{"formula": "YPt7Sb2", "sg": "I4/mmm", "xc": "ML-DFT-PBEsol", "shear modulus [GPa]": 54}